Surrogate-model predictions

Compound  Method  Remark  W_sep [J/m^2]
lanthanum antimonide (100) on an InGaAs₂(100) [zincblende (110)] substrate  surrogate r²SCAN+rVV10  this method failed a lab check: work of separation  0.7
Fm-3m RbI(110) on P63mc GaN(11-20)  surrogate r²SCAN+rVV10  -  0.4
P212121 BeO2H2(011) on R-3m KErTe2(10-11)  surrogate r²SCAN+rVV10  -  0.5
niobium digermanide (101̄1) on a magnesium sulfide (100) substrate  surrogate r²SCAN+rVV10  this method failed a lab check: work of separation  0.6
VFeSb(100) on a calcium zirconate (010) substrate  surrogate r²SCAN+rVV10  -  1.7
V₃B₂(201) on a platinum digermanide (010) substrate  surrogate r²SCAN+rVV10  -  3.2
PdGa(100) on a dizirconium silicide (001) substrate  surrogate r²SCAN+rVV10  -  3.5
trinickel silicide (100) on a magnesium indium sulfide (100) substrate  surrogate r²SCAN+rVV10  this method failed a lab check: work of separation  2.5
zinc(0001)/magnesium carbonate (101̄4)  surrogate r²SCAN+rVV10  this method failed a lab check: a work of adhesion's change between two substrates  0.3
Fm-3m Li3Sb(111) on P-3m1 MgBr2(0001)  surrogate r²SCAN+rVV10  -  0.3
P4/mmm NbIr(101) on Pnma GeSe(100)  surrogate r²SCAN+rVV10  this method failed a lab check: work of separation  2
Pnma Pt3Ge2(100) on Pnma Ca2GeO4(100)  surrogate r²SCAN+rVV10  this method failed a lab check: work of separation  0.9
dirhodium phosphide (110) on a HgCdTe₂(112) [zincblende (110)] substrate  surrogate r²SCAN+rVV10  this method failed a lab check: work of separation  1.5
dititanium oxide (011̄1) on a zirconium diboride (112̄0) substrate  surrogate r²SCAN+rVV10  -  3.6
tantalum dioxide (110) on a cubic lanthanum(111) substrate  surrogate r²SCAN+rVV10  -  2.4
P63/mmc Ta2GaC(0001) on P63/mmc Ta2AlC(0001)  surrogate r²SCAN+rVV10  -  6.8
TiTc(100) on a titanium diselenide (0001) substrate  surrogate r²SCAN+rVV10  -  2.2
Co₂MnSn(100) on a cubic cadmium selenide (100) substrate  surrogate r²SCAN+rVV10  this method failed a lab check: work of separation  2.2
Pm-3m TbMg(110) on P-4m2 InGaSb2(100) [zincblende (110)]  surrogate r²SCAN+rVV10  this method failed a lab check: work of separation  1.7
P4132 Nb3Al2C(100) on Fm-3m Rb2PtCl6(100)  surrogate r²SCAN+rVV10  this method failed a lab check: work of separation  0.8
I41/amd Sn(100) on Amm2 BaTiO3(010)  surrogate r²SCAN+rVV10  this method failed a lab check: work of separation  0.7
yttrium dodecaboride (111) on a TmIn₃(110) substrate  surrogate r²SCAN+rVV10  -  2.7
tungsten disilicide (001) on a manganese arsenide (101̄0) substrate  surrogate r²SCAN+rVV10  -  1.8
P63/mmc Er(10-10) on P63/mmc Ho(10-11)  surrogate r²SCAN+rVV10  -  2.3